Zr20Ta3Nb2V3Rh2 [P1] was studied in ML-r²SCAN, where its bare plasma frequency ωpl equals 1.81 eV.
calcium platinum boride (CaPt6B4) [P-3m1, trigonal] was studied in ML-r²SCAN, where its bare plasma frequency ωpl equals 4.28 eV.
zirconium silicide (Zr3Si) [P63/mmc, hexagonal] was studied in ML-r²SCAN, where its bare plasma frequency ωpl equals 3.43 eV.
Mn5NiS8 [F-43m] was studied in ML-r²SCAN, where its bare plasma frequency ωpl equals 1.92 eV.
Within ML-r²SCAN, intermetallic Y2Ru2In3 [C2/m, monoclinic] is found to have a bare plasma frequency ωpl of 3.25 eV.
zinc copper nickel boride (Zn2CuNi15B6) [P1, triclinic] was studied in ML-r²SCAN, where its bare plasma frequency ωpl equals 2.65 eV.
scandium ruthenium germanide (ScRu6Ge6) [Cmcm, orthorhombic] was studied in ML-r²SCAN, where its bare plasma frequency ωpl equals 2.60 eV.
Within ML-r²SCAN, Sr2LaIn6Ga2Pd4 [R-3m, rhombohedral] is found to have a bare plasma frequency ωpl of 3.99 eV.